Approximate values from a learned model for known or invented materials.

crystal & space group & method & refractive-index anisotropy at 589 nm \\
\hline
Li5CrCl8 & Cmmm & ML-r2SCAN+U shifted to the HSE06 gap & 0.0179 \\
rhombohedral RbCoSeS & R-3m & ML-r2SCAN+rVV10 shifted to the HSE06 gap & 1.06 \\
triclinic Pd2BeF8 & P-1 & ML-r2SCAN+U+rVV10 shifted to the HSE06 gap & 0.85 \\
Rb2HgO2 & I4/mmm & ML-r2SCAN shifted to the HSE06 gap & 0.38 \\
monoclinic LuBiN4 & P21/m & ML-r2SCAN shifted to the HSE06 gap & 0.85 \\
monoclinic MnSiO4 & P2/c & ML-r2SCAN+U shifted to the HSE06 gap & 0.167 \\
cubic SrCa3Pu3TiO12 & Pm-3m & ML-r2SCAN shifted to the HSE06 gap & 0.035 \\
trigonal KPbPBr6 & P312 & ML-r2SCAN+rVV10 shifted to the HSE06 gap & 0.072 \\
C16H20Sc2O20S2 & P-1 & ML-r2SCAN+rVV10 shifted to the HSE06 gap & 0.36 \\
NaLa(SeO4)2 & P-1 & ML-r2SCAN shifted to the HSE06 gap & 0.050 \\
tetragonal LiNd2NbO6 & P4/m & ML-r2SCAN shifted to the HSE06 gap & 0.037 \\
monoclinic Pr(CN2)F & P21/m & ML-r2SCAN shifted to the HSE06 gap & 0.63 \\
rhombohedral KLi2VCl6 & R-3 & ML-r2SCAN+U+rVV10 shifted to the HSE06 gap & 0.0212 \\
triclinic C20H28CoLi2O26 & P-1 & ML-r2SCAN+U+rVV10 shifted to the HSE06 gap & 0.42 \\
trigonal Th(HAsO3)2 & P-3m1 & ML-r2SCAN+rVV10 shifted to the HSE06 gap & 0.083 \\
monoclinic Na4Pd(PO4)2 & C2/m & ML-r2SCAN shifted to the HSE06 gap & 0.151 \\
monoclinic SrCuAs2O7 & P21/c & ML-r2SCAN shifted to the HSE06 gap & 0.054 \\
triclinic Sc2ReI6Br4 & P-1 & ML-r2SCAN+rVV10 shifted to the HSE06 gap & 0.36 \\
K3InCr2S6 & C2/m & ML-r2SCAN shifted to the HSE06 gap & 0.28 \\
orthorhombic Ca5In2As6 & Pbam & an ML model of an independent-particle absorption spectrum (r2SCAN+rVV10, shifted to HSE06's gap) & 0.42 \\
BaSrAc8Mn2O16 & Ima2 & ML-r2SCAN shifted to the HSE06 gap + spin-orbit coupling & 0.032 \\
triclinic AlP2H11C2Se6O7 & P-1 & ML-r2SCAN+rVV10 shifted to the HSE06 gap & 0.28 \\
rhombohedral YBi2ScTe6 & R3 & ML-r2SCAN shifted to the HSE06 gap & 0.25 \\
La(NH3)4IBr2 & Pba2 & ML-r2SCAN+U+rVV10 shifted to the HSE06 gap & 0.027 \\